BC3RhSc3Ta4 in P-3m1, No. 164 by ML-r2SCAN => bulk modulus 186 GPa
Cs3NaSe6Th2 in C2/m, No. 12 by ML-r²SCAN+rVV10 => bulk modulus 31 GPa
Pt2InB2 in I4/mmm by ML-r2SCAN => bulk modulus 167 GPa
BaBiRh in Pnma, No. 62 by ML-r2SCAN => bulk modulus 58 GPa
Ba5Ga5Si in P-6m2, No. 187 by ML-r2SCAN => bulk modulus 33 GPa
Ca2IrO6Ti in P21/c, No. 14 by ML-r2SCAN => bulk modulus 197 GPa
Ba2Te7Pb6O in Cmcm by ML-r²SCAN+rVV10 => bulk modulus 39 GPa
MgMn5Br12 in C2/m by ML-r²SCAN+U => bulk modulus 16 GPa
O8S2TlY in P-3m1, No. 164 by ML-r2SCAN => bulk modulus 39 GPa
GaLi3O6Rh2 in C2/m, No. 12 by ML-r2SCAN => bulk modulus 135 GPa
Bi3SbSe2Sr8 in C2, No. 5 by ML-r²SCAN+rVV10 => bulk modulus 34 GPa
NSb3Ti5 in P63/mcm, No. 193 by ML-r2SCAN => bulk modulus 126 GPa
Au6Ga3Ni2RhSn8Ti3 in P4/mmm, No. 123 by ML-r2SCAN => bulk modulus 108 GPa
CoLi4O6Po in C2, No. 5 by ML-r²SCAN+U => bulk modulus 92 GPa
In2O7Sc3 in I4/mmm, No. 139 by ML-r2SCAN => bulk modulus 166 GPa
Pb2Sc7N6 in I-42d by ML-r²SCAN+rVV10 => bulk modulus 118 GPa
BaFSe in C2/m, No. 12 by ML-r2SCAN => bulk modulus 44 GPa
IrRh4Al5 in P4/mmm by ML-r2SCAN => bulk modulus 223 GPa
Mo3Ta4V4 in C2/m, No. 12 by ML-r2SCAN => bulk modulus 213 GPa
Ba2Sn4Sr3 in P21/c, No. 14 by ML-r2SCAN => bulk modulus 29 GPa
CuPt12 in P3m1, No. 156 by ML-r2SCAN => bulk modulus 261 GPa
Fe4Mn4Si7 in I4/mmm, No. 139 by ML-r2SCAN => bulk modulus 212 GPa
AlBa4NbO8 in Cmmm, No. 65 by ML-r2SCAN => bulk modulus 110 GPa
K24Sc7BiBr48 in P-1 by ML-r²SCAN+rVV10 => bulk modulus 17 GPa